{"formula": "TiAl2 on top of Si(111), with Sb segregated at the interface", "xc": "ML-r2SCAN with HSE06 band edges", "remark": "this method failed a lab check", "n-type Schottky barrier [eV]": 0.28}
{"formula": "BeCo on top of AlN(10-10)", "xc": "ML-r2SCAN with HSE06 band edges", "remark": "this method failed a lab check", "n-type Schottky barrier [eV]": 2.83}
{"formula": "V on diamond(110)", "xc": "ML-r2SCAN with HSE06 band edges", "remark": "this method failed a lab check", "n-type Schottky barrier [eV]": 4.32}
{"formula": "VRh on top of diamond(001)", "xc": "ML-r2SCAN with HSE06 band edges", "remark": "this method failed a lab check", "n-type Schottky barrier [eV]": 3.98}
{"formula": "Zr3Si2 on top of 4H-SiC(0001)", "xc": "ML-r2SCAN with HSE06 band edges", "remark": "this method failed a lab check", "n-type Schottky barrier [eV]": 0.97}
{"formula": "ZrCo2 on top of ZnO(10-10)", "xc": "ML-r2SCAN with HSE06 band edges", "remark": "this method failed a lab check", "n-type Schottky barrier [eV]": -0.25}
{"formula": "ReB2 on top of InP(001)", "xc": "ML-r2SCAN with HSE06 band edges", "remark": "this method failed a lab check", "n-type Schottky barrier [eV]": 0.29}
{"formula": "LaPt5 on top of InP(001)", "xc": "ML-r2SCAN with HSE06 band edges", "remark": "this method failed a lab check", "n-type Schottky barrier [eV]": 0.34}